Machine-learning estimates, not calculations

Calculations on oxygen-site arsenic neighboring hafnium-site tungsten in monoclinic HfO₂ in P2₁/c with ML-estimated HSE06 hybrid DFT (remark: shallow levels aren't counted) yield a transition level below conduction band (+5/+3) of 4.09 eV.

With ML-HSE06 hybrid DFT, we obtain for Ti on C's site next to interstitial O in 4H-SiC in P63mc a binding energy (positive if they attract) (Ti_C(0) + O_i(-2) → Ti_C–O_i(-2)) of 1.07 eV.

Calculations on Ge on Al's site next to Ta on Al's site in θ-Al2O3 in C2/m with ML-estimated HSE06 hybrid DFT yield a binding energy (positive if they attract) (Fermi level at the valence band's top) of -0.91 eV.